Machine-learning estimates for known or invented materials (not first-principles results).

ZrPbK2S4 in C2/c (T/K = 300) was studied in ML-r2SCAN+rVV10, where its frequency below which phonons contribute 50% of κ_L equals 35.5 cm^-1.
Mg2AlSb in P21/m was studied in ML-r2SCAN+rVV10, where its average acoustic velocity equals 2.76 km/s.